crystal, space group, theory, CBM effective mass [m₀]
LaBiOS2, P4/nmm, "ML-HSE06 with spin-orbit coupling where it matters, over all directions", 0.203
K2LaGdS4, P2/m, ML-r2SCAN+rVV10, 0.78
Cs₂Sr₃CaCrOF₁₃, C2/c, ML-r2SCAN+U, 19.7
Ca₄La₄In₃CuTe₁₂, Cmcm, ML-r2SCAN+rVV10, 0.64
ordered Na₀.₅Rb₁.₅ZnF₄, P3̄m1, ML-r2SCAN, 0.55
K₄SnCl₆, R3̄c, ML-r2SCAN+rVV10, 2.02
LaYIn₂Te₃S₃, Pban, ML-r2SCAN, 0.47
Au(SeO₃)Br, P1̄, ML-r2SCAN+rVV10, 1.28
Zn(AlF₄)₂, C2/c, ML-r2SCAN+rVV10, 0.61
AgHf₂TeO₈, Cmmm, ML-r2SCAN, 3.0
NaAgH₄Pt₂F₁₆, C2/m, ML-r2SCAN+rVV10, 14.7
kotoite-type Cd₃(BO₃)₂, -, ML-r2SCAN, 0.37
Ba₂(AsO₄)F, P2₁/c, ML-r2SCAN, 0.50
C₃H₆MgO₇P, P1̄, ML-r2SCAN+rVV10, 7.5
Na2ErGdO4, Fmmm, ML-r2SCAN, 0.59
Cs₄Au₆Se₅, P31m, ML-r2SCAN+rVV10, 0.61
LaCl₂F, P6₃/mmc, ML-r2SCAN+rVV10, 18.8
Ca₄NbAs₆HO₂₂, Pm3̄m, ML-r2SCAN, 0.48
Ca₅La₃SbSe₄S₄, P1̄, ML-r2SCAN, 0.46
Nd8Sm3Pa12FeO48, Fddd, ML-r2SCAN, 12.9
Ag₂CaAt₄, C2/m, ML-r2SCAN+rVV10, 0.228
Co₇PH₈NO₈, P1̄, ML-r2SCAN+rVV10, 11.8
UCoH₃Se₂Br₃, P1̄, ML-r2SCAN+rVV10, 14.6
NaGa(CN2)2, Pbcn, ML-r2SCAN, 0.87